Estimated by a model fitted to DFT

ML-predicted HSE06 predicts that Zn occupying one Al site with a single Cu interstitial as its nearest neighbour in rhombohedral LaAlO3 has a pair binding energy (Zn_Al(0) + Cu_i(+2) → Zn_Al–Cu_i(+2)) of 0.67 eV.
estimated HSE06 gives the La_Zr substitutional defect paired with the V_Si defect at nearest-neighbour distance in ZrSiO4 (space group I41/amd) a binding energy (positive if they attract) (La_Zr(-1) + v_Si(0) → La_Zr–v_Si(-1)) of 0.85 eV.